Rough figures, taken from calculations and perturbed at random.

The segregation energy from the bulk for the Ga_Si defect coordinated to 1 Ge and 3 Si at site 1 in plane 4 of Si0.5Ge0.5/a-Ti0.33(Si,Ge)0.67 junction sample 2, according to approximate r2SCAN (VASP, unrelaxed), is 0.10 eV.
For Hg0.625Zn0.375S0.3125Se0.6875/Hg0.4375Mg0.5625S0.9375Se0.0625 on InP(001), we find the approximate HSE06 + spin-orbit coupling electron barrier from the first layer into the second to be about 1.0 eV.
Method: approximate r2SCAN+rVV10 with HSE06 band edges; property: electron barrier from the lower sheet into the upper; structure: the platinum ditelluride/PtTeSe vdW heterojunction (remark: unreliable, as it has next to no gap); value: about -0.3 eV.
For a defect pair of Al replacing Ga and Ti replacing Ga in beta-Ga2O3 (C2/m, monoclinic), the approximate hybrid DFT (HSE06) binding energy (positive if they attract) (between neutral defects) is 0.0 eV.
